Machine-learning estimates, not calculations

Q: What does ML-HSE06 give for P_C–Au_C in 4H-SiC?
A: The binding energy of the complex (isolated defects minus complex) for Fermi energy at the valence band edge is -0.39 eV.

Q: What does ML-predicted HSE06 give for Ta_Zr–As_Hf in ordered Hf0.5Zr0.5O2 [Pc, no. 7] (ordered alloy structure)?
A: The binding energy of the complex (isolated defects minus complex) for As_Hf′ + Ta_Zr• ⇌ (As_Hf-Ta_Zr)× is 0.34 eV.

Task: estimate the estimated HSE06 result for Re_Ga–O_N in hexagonal GaN.
Answer: binding energy of the complex (isolated defects minus complex) for neutral pair from neutral constituents 1.11 eV

Q: What does ML-estimated HSE06 give for V_O–Ni_Hf in polar orthorhombic HfO2 [Pca2_1, no. 29]?
A: The binding energy of the complex (isolated defects minus complex) for neutral pair from neutral constituents is 6.17 eV.